Provenance: each value below was estimated by a machine-learned model emulating the named method, and none was calculated or measured. Some random noise has been added.

The ML-r2SCAN+rVV10 prediction for the relaxed adhesion energy (work per area to split the interface, minimized over which surface keeps the impurity) of corundum-type Ga2O3(11-20) coated with Ir(001), with O at a dose of 1.0e15 cm^-2 at the boundary (remark: this method failed a lab check: a work of adhesion's change between two substrates) is about 0.9 J/m².
Within the ML-r2SCAN approximation, the segregation energy for an interface between PdSi and SiGe(110) containing substitutional Bi on the Si site (remark: an idealized interface) takes the value -1.36 eV.
Going by ML-r2SCAN, the segregation energy (final minus initial energy as the dopant leaves the semiconductor interior for the best interface site) for the Se-on-Si substitution at an interface site in the Ga (α-gallium)/Si(001) stack (remark: an idealized interface) should be about -2.59 eV.
Based on ML-HSE06, the binding energy (cost of moving the two defects far apart, all species neutral) for a single Pd interstitial with one vanadium atom in an interstitial position as its nearest neighbour in InP is estimated at about 1.33 eV.
Turning to Bi on the Y sublattice as a nearest neighbour of an interstitial C atom in bixbyite Y2O3, the ML-HSE06 neutral-pair binding energy amounts to about 3.12 eV.
Note on the product of an extra Na atom between lattice sites falling into the Ga vacancy in GaAs (F-43m): neutral-state binding energy with ML-HSE06 is 2.5 eV.
In ML-HSE06, the binding energy (neutral pair relative to its separate neutral parts, positive if bound) associated with La2O3 (P-3m1) with the N-on-O substitution sitting right next to the P_La substitutional defect is 4.2 eV.
If you need the minimum segregation energy (interface minus semiconductor interior, at the most favourable site) for the Zr3In/Si(001) interface with the S interstitial (remark: an idealized interface), ML-r2SCAN gives -3.9 eV.
For the HfN/Si(111) interface with the N_Si substitutional defect (remark: an idealized interface), the bulk-to-interface segregation energy at the ML-r2SCAN level of theory is about -1.86 eV.
With ML-r2SCAN, the segregation energy (energy change on moving the dopant from inside the semiconductor to its most stable interface site) for amorphous Ba0.8La0.2O1.1 on Si(001) with interstitial Mo at the interface (remark: an idealized interface; a learned potential made the glass) is -1.0 eV.
The entry for an interstitial Ta atom attached to a single CV defect in silicon records the ML-HSE06 incremental binding energy (separate cluster and interstitial minus the combined complex, all neutral) as about 4.4 eV.
The value we adopt for the ML-HSE06 defect binding energy (pair and separate parts all uncharged, positive means bound) of the nearest-neighbour pair of the Ni_Si substitutional defect and a substitutional Ca atom in Si (Fd-3m) is 1.79 eV.
The ML-r2SCAN+rVV10 functional places the work of separation (relaxed separated slabs minus the joined interface, per unit area, with the impurity on its preferred side) for the Li(110)/wurtzite-type ZnO(10-10) interface after the addition of 13.9 atoms of Ti per square nanometre (remark: this method failed a lab check: a work of adhesion's change between two substrates) at about 1.8 J/m².
The binding energy (drop in energy from two distant neutral defects to one neutral pair) that ML-HSE06 assigns to α-Al2O3 containing an extra Nb atom between lattice sites and Ta occupying one Al site as nearest neighbours is 2.77 eV.
